Estimates for ideal, clean interfaces

{"compound": "film of La2Pd2O5(110) on CdAs2(110)", "method": "ML-estimated r2SCAN+rVV10", "work of separation [J m-2]": 1.06}
{"compound": "P213 CoSi(110) on Fm-3m Au(110)", "method": "ML-estimated r2SCAN+rVV10", "work of separation [J m-2]": 2.55}
{"compound": "P6/mmm ScB2(11-20) on I41/amd TaBO4(110)", "method": "ML-estimated r2SCAN+rVV10", "remark": "this method failed a lab check: work of separation", "work of separation [J m-2]": 1.95}
{"compound": "film of ZnO(11-20) on Sr2Sn(100)", "method": "ML-estimated r2SCAN+rVV10", "work of separation [J m-2]": 1.57}
{"compound": "film of PrOCl(001) on As2Te3(100)", "method": "ML-estimated r2SCAN+rVV10", "work of separation [J m-2]": 0.2}
{"compound": "film of MnBi(10-10) on cubic SrZrO3(110)", "method": "ML-estimated r2SCAN+rVV10", "remark": "this method failed a lab check: work of separation", "work of separation [J m-2]": 1.36}
{"compound": "Fd-3m LaMg2(111) on Pm-3m MgAu(111)", "method": "ML-estimated r2SCAN+rVV10", "work of separation [J m-2]": 2.33}
{"compound": "Fm-3m Pb(100) on F-43m AlP(110)", "method": "ML-estimated r2SCAN+rVV10", "remark": "this method failed a lab check: work of separation", "work of separation [J m-2]": 0.65}
{"compound": "ZrO2-terminated BaZrO3(001) covered by Be(0001)", "method": "ML-estimated r2SCAN+rVV10", "remark": "this method failed a lab check: a work of adhesion's change between two substrates", "work of separation [J m-2]": 0.94}
{"compound": "film of Rh2P(110) on AgGaSe2(101)", "method": "ML-estimated r2SCAN+rVV10", "remark": "this method failed a lab check: work of separation", "work of separation [J m-2]": 1.27}
{"compound": "film of Au(100) on XeIF7(001)", "method": "ML-estimated r2SCAN+rVV10", "remark": "this method failed a lab check: work of separation", "work of separation [J m-2]": 0.22}
{"compound": "film of TiTc(100) on Cu3Al(100)", "method": "ML-estimated r2SCAN+rVV10", "work of separation [J m-2]": 3.56}
{"compound": "film of Ho(10-10) on B13C2(01-15)", "method": "ML-estimated r2SCAN+rVV10", "work of separation [J m-2]": 4.21}
{"compound": "Ti-terminated PbTiO3(100) covered by Ti(0001)", "method": "ML-estimated r2SCAN+rVV10", "remark": "this method failed a lab check: a work of adhesion's change between two substrates", "work of separation [J m-2]": 3.56}
{"compound": "film of TiC(100) on KN3(001)", "method": "ML-estimated r2SCAN+rVV10", "remark": "this method failed a lab check: work of separation", "work of separation [J m-2]": 0.95}
{"compound": "Pd2Si(11−21) covered by NiAl(110)", "method": "ML-estimated r2SCAN+rVV10", "remark": "this method has passed no lab check, and failed one on pairs that react", "work of separation [J m-2]": 3.12}
{"compound": "film of Mo5Ge3(101) on MnS(100)", "method": "ML-estimated r2SCAN+rVV10", "remark": "this method failed a lab check: work of separation", "work of separation [J m-2]": 1.65}
{"compound": "film of TbZn(110) on Nb3Al2C(110)", "method": "ML-estimated r2SCAN+rVV10", "work of separation [J m-2]": 3.07}
{"compound": "Be(0001) on C(111) (diamond structure)", "method": "ML-estimated r2SCAN+rVV10", "remark": "this method failed its lab check", "work of separation [J m-2]": 0.95}
{"compound": "Fd-3m LiGa(110) on Pm-3m LaAlO3(110)", "method": "ML-estimated r2SCAN+rVV10", "remark": "this method failed a lab check: work of separation", "work of separation [J m-2]": 1.25}
{"compound": "VN(001) covered by Sb(0001)", "method": "ML-estimated r2SCAN+rVV10", "remark": "this method has passed no lab check, and failed one on pairs that react", "work of separation [J m-2]": 0.8}
{"compound": "Fm-3m VH2(111) on F-43m AlP(111)B", "method": "ML-estimated r2SCAN+rVV10", "remark": "this method failed a lab check: work of separation", "work of separation [J m-2]": 0.93}
{"compound": "film of hexagonal MoTe2(0001) on AlInAs2(001) [zincblende (100)]", "method": "ML-estimated r2SCAN+rVV10", "work of separation [J m-2]": 0.35}
{"compound": "film of Ir2Si(001) on AgAlSe2(101)", "method": "ML-estimated r2SCAN+rVV10", "remark": "this method failed a lab check: work of separation", "work of separation [J m-2]": 1.77}
{"compound": "Pnma BiF3(101) on P-62m CaAgP(10-10)", "method": "ML-estimated r2SCAN+rVV10", "work of separation [J m-2]": 1.81}
{"compound": "film of Cu3VS4(110) on CuInS2(110)", "method": "ML-estimated r2SCAN+rVV10", "work of separation [J m-2]": 0.79}
{"compound": "film of cubic NbN(100) on NiBr2(0001)", "method": "ML-estimated r2SCAN+rVV10", "remark": "this method failed a lab check: work of separation", "work of separation [J m-2]": 0.53}
{"compound": "film of CoSn2(101) on SnS2(0001)", "method": "ML-estimated r2SCAN+rVV10", "remark": "this method failed a lab check: work of separation", "work of separation [J m-2]": 0.48}
{"compound": "film of Ba3TiS5(001) on AlAs(100)", "method": "ML-estimated r2SCAN+rVV10", "work of separation [J m-2]": 1.55}
{"compound": "Fd-3m ZnAl2O4(100) on I-4 Cu2ZnSnSe4(001)", "method": "ML-estimated r2SCAN+rVV10", "work of separation [J m-2]": 1.32}
{"compound": "Cmcm CrB(111) on P42/mnm IrO2(110)", "method": "ML-estimated r2SCAN+rVV10", "work of separation [J m-2]": 2.75}
{"compound": "film of monoclinic MoO2(010) on NbIr3(111)", "method": "ML-estimated r2SCAN+rVV10", "work of separation [J m-2]": 2.78}